Surrogate-model predictions for real and hypothetical materials.

When tetragonal BiCaLa (I4/mmm) is calculated with ML-r2SCAN+rVV10, the ε″ (interband, 0.75 eV) is 11.6.